Formula	Symmetry	System	Method	Remark	Donor level (0/+) above Ev [eV]
orthorhombic Cs4K2Be3Tl2As4P2	Ibam, orthorhombic	potassium self-interstitial (K_i)	ML-DFT-HSE06	further charges may be stable	1.13